{"formula": "GdLa₇O₁₂", "sg": "I2₁2₁2₁", "xc": "ML-r²SCAN and HSE06", "largest clamped film e31f [C/m²]": 0.027}